Predictions of a model fitted to DFT for possibly hypothetical materials (not first-principles results)

La7Ge3 (Pnma) was studied in ML-r2SCAN meta-GGA, where its θ_Debye equals 192 K.
TiPt2Ag4 (C2/m) was studied in ML-r2SCAN meta-GGA, where its θ_Debye equals 255 K.
Y2CoNiC (P4/mmm) was studied in ML-r2SCAN meta-GGA, where its θ_Debye equals 404 K.
Within ML-r2SCAN meta-GGA, Pr3Mg4Co6B2N3 (P1) is found to have a θ_Debye of 418 K.
Within ML-r2SCAN meta-GGA, In6Pd24Se2S (Pmm2) is found to have a θ_Debye of 265 K.
Within ML-r2SCAN meta-GGA, LiMg4GaF12 (I41md) is found to have a θ_Debye of 558 K.
Within ML-r2SCAN+U, Y2NiO4 (I4/mmm) is found to have a θ_Debye of 545 K.
Within ML-r2SCAN meta-GGA, YPt5As (P4/mmm) is found to have a θ_Debye of 247 K.
Within ML-r2SCAN meta-GGA, Zr3Pd2Rh4Au3 (P63/mmc) is found to have a θ_Debye of 307 K.
Within ML-r2SCAN+U, Bi3ScMo2O12 (C2/c) is found to have a θ_Debye of 327 K.
Within ML-r2SCAN meta-GGA, Y4ScMg (F-43m) is found to have a θ_Debye of 257 K.
BaIn2SiS6 (P1) was studied in ML-r2SCAN meta-GGA, where its θ_Debye equals 227 K.
Within ML-r2SCAN meta-GGA, BaAlIr (P-6m2) is found to have a θ_Debye of 184 K.
Within ML-r2SCAN meta-GGA, BaFe3S4 (Pm-3n) is found to have a θ_Debye of 276 K.
Within ML-r2SCAN meta-GGA, CoAu3 (R-3m) is found to have a θ_Debye of 188 K.
Within ML-r2SCAN meta-GGA, NbRhGa2 (P4/mmm) is found to have a θ_Debye of 383 K.